Surrogate-model predictions

Within ML-predicted r2SCAN+rVV10, a PdCu3(100) [Pm-3m]/ZrSi(010) [Cmcm] stack is found to have an interface separation energy of 4.2 J/m2.
Within ML-predicted r2SCAN+rVV10, P63/mmc Sr(0001) on Fm-3m ZrO2(111) (remark: this method failed a lab check: work of separation) is found to have an interface separation energy of 0.9 J/m2.
I4/mcm Mo2B(001) on Fm-3m ScSe(100) was studied in ML-predicted r2SCAN+rVV10, where its interface separation energy equals 2.2 J/m2.
an Ag(100) [Fm-3m]/Cu3TaTe4(110) [P-43m] stack was studied in ML-predicted r2SCAN+rVV10 (remark: this method failed a lab check: work of separation), where its interface separation energy equals 0.8 J/m2.
a Nb2C(100) [Pnma]/NaF(100) [Fm-3m] stack was studied in ML-predicted r2SCAN+rVV10 (remark: this method failed a lab check: work of separation), where its interface separation energy equals 1 J/m2.
Within ML-predicted r2SCAN+rVV10, a K2SiF6(111) [Fm-3m]/ZnSnF6(01-12) [R-3] stack is found to have an interface separation energy of 0.2 J/m2.
I41md NbP(101) on R-3m Sr2NBr(0001) was studied in ML-predicted r2SCAN+rVV10 (remark: this method failed a lab check: work of separation), where its interface separation energy equals 0.3 J/m2.
Within ML-predicted r2SCAN+rVV10, a NbP(001) [I4_1md]/Li(110) [Im-3m] stack is found to have an interface separation energy of 2.1 J/m2.
Within ML-predicted r2SCAN+rVV10, a Ru(0001) [P6_3/mmc]/Ba2NF(0001) [R-3m] stack (remark: this method failed a lab check: work of separation) is found to have an interface separation energy of 1.2 J/m2.
Within ML-predicted r2SCAN+rVV10, Fm-3m RbF(100) on P42/nmc HfO2(100) is found to have an interface separation energy of 1 J/m2.
a Si(100) [Fd-3m]/InGaN2(010) [Pmc2_1] [wurtzite (10-10)] stack was studied in ML-predicted r2SCAN+rVV10, where its interface separation energy equals 2.2 J/m2.
Mg(0001) in contact with W2B(101) was studied in ML-predicted r2SCAN+rVV10 (remark: this method has passed no lab check, and failed one on pairs that react), where its work of interfacial separation per unit area equals 2.8 J/m2.
a ZrMo2(111) [Fd-3m]/BeO(0001)A [P6_3mc] stack was studied in ML-predicted r2SCAN+rVV10 (remark: this method failed a lab check: work of separation), where its interface separation energy equals 2.9 J/m2.
Within ML-predicted r2SCAN+rVV10, a CoPt(100) [P4/mmm]/Fe(110) [Im-3m] stack is found to have an interface separation energy of 4.4 J/m2.
an Y5Si3(0001) [P6_3/mcm]/WSe2(0001) [P6_3/mmc] stack was studied in ML-predicted r2SCAN+rVV10 (remark: this method failed a lab check: work of separation), where its interface separation energy equals 1.1 J/m2.
Within ML-predicted r2SCAN+rVV10, a PtGe(001) [Pnma]/Ni2Ge(100) [Pnma] stack is found to have an interface separation energy of 2.2 J/m2.